Estimated by a model fitted to DFT

{"compound": "WC-type TaN", "system": "substitutional Zn on the N sublattice diffusing with a N vacancy", "method": "ML-r2SCAN", "hopping barrier for long-range diffusion [eV]": 4.28}
{"compound": "Al2O3", "space_group": "C2/m", "system": "vacancy-mediated Te_O (V_O partner) [+1], θ-phase", "method": "estimated r2SCAN", "energy barrier for diffusion (excluding formation) [eV]": 3.74}
{"compound": "Y3Al5O12", "space_group": "Ia-3d", "system": "interstitial hafnium diffusion, garnet, charge +4", "method": "estimated r2SCAN", "migration barrier [eV]": 1.51}
{"compound": "Cu2O", "system": "interstitial N carrying total charge -1, cuprite", "method": "surrogate r2SCAN", "rate-limiting migration barrier [eV]": 0.95}
{"compound": "Sc2O3", "space_group": "Ia-3", "system": "La hopping via vacancies, bixbyite, on Sc's site, paired with a vacancy of Sc, charge -3", "method": "ML-estimated HSE06", "migration barrier [eV]": 2.84}
{"compound": "SiC", "space_group": "P63mc", "system": "Fe_C–V_C pair in charge state -2, 4H", "method": "ML-estimated r2SCAN", "hopping barrier for long-range diffusion [eV]": 4.13}
{"compound": "La2O3", "space_group": "P-3m1", "system": "mobile interstitial Ni carrying total charge +1, hexagonal", "method": "ML-estimated r2SCAN", "diffusion barrier [eV]": 0.65}
{"compound": "ZnSe", "space_group": "F-43m", "system": "manganese migration by the interstitial mechanism, zinc-blende, charge +1", "method": "surrogate HSE06", "kinetic barrier to long-range diffusion [eV]": 0.48}
{"compound": "LaAlO3", "space_group": "R-3c", "system": "Sn atom at an interstitial site in charge state +4, rhombohedral", "method": "ML-estimated HSE06", "migration barrier [eV]": 2.26}
{"compound": "bulk hexagonal BN", "system": "Pt atom at an interstitial site, q = +2", "method": "surrogate HSE06", "diffusion barrier [eV]": 0.59}
{"compound": "SnO", "space_group": "P4/nmm", "system": "interstitial Fe diffusion, tetragonal, charge +1", "method": "ML-r2SCAN", "hopping barrier for long-range diffusion [eV]": 0.57}
{"compound": "YF3", "space_group": "Pnma", "system": "As on the F site paired with a F vacancy in the -1 charge state, orthorhombic", "method": "ML-estimated r2SCAN", "migration barrier [eV]": 1.51}
{"compound": "ZrN", "system": "Te_Zr-V_Zr pair, rock-salt", "method": "ML-r2SCAN", "hopping barrier for long-range diffusion [eV]": 3.76}
{"compound": "ZnS", "system": "mobile interstitial Y, q = +3, zinc-blende", "method": "ML-predicted r2SCAN", "long-range migration barrier [eV]": 1.3}
{"compound": "LiTaO3", "system": "mobile interstitial In in charge state +3, rhombohedral", "method": "ML-estimated r2SCAN", "energy barrier for diffusion (excluding formation) [eV]": 2.37}
{"compound": "hafnon, HfSiO4", "system": "interstitial W carrying total charge +1", "method": "ML-HSE06", "migration energy [eV]": 1.37}
{"compound": "MgO", "space_group": "Fm-3m", "system": "-2 state of Mg-site Ge with an adjacent Mg vacancy, rock-salt", "method": "ML-HSE06", "migration barrier [eV]": 2.25}
{"compound": "BAs", "system": "Sb substituting B and migrating via a B vacancy in the -1 charge state, zinc-blende", "method": "estimated r2SCAN", "kinetic barrier to long-range diffusion [eV]": 3.84}
{"compound": "ZrO2", "system": "+2 state of S in interstitial configuration, tetragonal", "method": "estimated r2SCAN", "activation energy for migration [eV]": 1.43}
{"compound": "CoSi2", "system": "As(Co) diffusing via V(Co), fluorite-type", "method": "ML-r2SCAN", "energy barrier for diffusion (excluding formation) [eV]": 2.84}
{"compound": "TiSi2", "system": "F substituting Si and migrating via a Si vacancy, C54", "method": "estimated r2SCAN", "migration barrier [eV]": 1.02}
{"compound": "GaSb", "space_group": "F-43m", "system": "interstitial Zr atom in the +2 charge state, zinc-blende", "method": "ML-predicted r2SCAN", "migration barrier [eV]": 1.53}
{"compound": "bulk 2H-MoS2", "system": "Be in interstitial configuration, q = 0", "method": "ML-predicted r2SCAN", "rate-limiting migration barrier [eV]": 0.98}
{"compound": "ZrSiO4", "space_group": "I41/amd", "system": "0 state of the S_O–V_O complex, zircon-type", "method": "ML-r2SCAN", "activation energy for migration [eV]": 4.01}